Properties predicted by machine learning

When PbHgSe2 (P3m1) is calculated with ML-r2SCAN+rVV10, the effective mass (holes) is 0.53 m_e.

We ran an ML model of a dielectric-dependent hybrid + SOC on the β-(AlₓGa₁₋ₓ)₂O₃ (x = 0.625)/β-(AlₓIn₁₋ₓ)₂O₃ (x = 0.75) heterojunction on a (2̄01) β-Al₁.₅Ga₀.₅O₃ substrate (remark: this method failed a lab check) and found that its valence band offset of the first layer with respect to the second layer is -0.35 eV.

When Ba2NbCdO6 (P63/mmc) is calculated with ML-HSE06 hybrid DFT, the formation energy per atom is -2.36 eV/atom.

We ran ML-r2SCAN meta-GGA on amorphous Al84Ba16 oxide (remark: a learned potential made the glass) and found that its low-frequency dielectric constant is 9.3.

We ran ML-r2SCAN+rVV10 on the (10-10) surface of InSnSb (P63mc) and found that its surface energy per unit area is 0.56 J m⁻².

When La3Th2Ge3 (P63/mcm) is calculated with ML-r2SCAN meta-GGA, the formation energy per atom is -0.75 eV/atom.

We ran ML-r2SCAN+rVV10 on the (112̄0) surface of KGaAl₂SnP₄ (P6₃mc, No. 186) (from the bulk band edges) and found that its valence band maximum below the vacuum level is 4.55 eV.

When the KNbO₃/AgNbO₃ heterojunction on a (001) SrSnO₃ substrate is calculated with an ML model of a dielectric-dependent hybrid + SOC (remark: this method failed a lab check), the valence band offset of the first layer with respect to the second layer is -0.55 eV.

We ran ML-r2SCAN meta-GGA on the (112̄1) surface of ε-Fe2N-type V₂C and found that its r²SCAN ΔE_ads(H) is -1.33 eV.

We ran ML-r2SCAN+rVV10 with HSE06 band edges on europium incorporated on the mercury sublattice in HgCdTeSe (R3m, No. 160) (growth conditions giving the lowest defect formation energy) (remark: further charges may be stable) and found that its formation energy ΔE_f with the Fermi level at the center of the bandgap is 1.34 eV.

We ran ML-r2SCAN+rVV10 on bilayer TaRuSe4 (remark: this method failed a lab check) and found that its work of adhesion (W_ad) is 0.360 J m⁻².

We ran ML-r2SCAN+rVV10 on Immm V3B4(001) on F-43m InP(110) (remark: this method failed a lab check) and found that its ideal work of separation (W_sep) is 2.87 J m⁻².

When a ZrTe₃(001)/KBr(100) junction is calculated with ML-r2SCAN+rVV10 (remark: this method failed a lab check), the ideal work of separation (W_sep) is 0.22 J m⁻².

We ran ML-HSE06 hybrid DFT on lithium selenide (Li₃Se₄) (Cm, No. 8) and found that its predicted bandgap energy is 1.16 eV.

When the neutral oxygen vacancy in strontium palladium iron oxide (Sr₃PdFe₁₀O₂₀) (C2/m, No. 12) (O-rich limit) is calculated with ML-r2SCAN meta-GGA, the formation enthalpy is 2.34 eV.

We ran ML-r2SCAN meta-GGA on Sc and Hf on each other's sites in ScHf3O6 (C2/m) (charge: 0) and found that its formation energy of a close antisite pair is -0.21 eV.